Properties predicted by machine learning for materials that may not exist (not first-principles results):

We ran ML-r2SCAN on amorphous (Nb₂O₅)₀.₃₈₆(GeO₂)₀.₄₂₅(Ta₂O₅)₀.₁₈₉ (remark: a learned potential made the glass) and found that its ε(0) is 15.5.

When Ta3Nb2Al (space group Cmmm) is calculated with ML-r2SCAN, the unscreened plasma frequency is 4.33 eV.

We ran ML-r2SCAN+rVV10 on BeSe (110)/TiSi₂ (001) [Fddd] (remark: this method failed a lab check) and found that its work of separation is 0.98 J/m2.

We ran ML-r2SCAN with HSE06 band edges on Hf2Ni on diamond(111) (remark: this method failed a lab check) and found that its electron barrier height is 4.14 eV.

We ran ML-r2SCAN+rVV10 with HSE06 band edges on Be (0001)/Lu₂Si₂O₇ (110) (remark: this method failed a lab check) and found that its electron barrier height is 2.05 eV.

When Fm-3m HoN(100) on Cmce Ba5Sb4(001), fit 2 is calculated with ML-r2SCAN+rVV10 with HSE06 band edges (remark: 4f levels left out), the hole barrier from the film into the substrate is -0.82 eV.

We ran ML-r2SCAN with hybrid band edges on an amorphous Ti₀.₈Ba₀.₂O₁.₈/Ge stack (remark: a learned potential made the glass; this method failed a lab check) and found that its electron barrier height is 1.58 eV.

When the (100) InO₃V surface (space group #73) (from the bulk band edges) is calculated with ML-HSE06, the ionisation energy is 5.66 eV.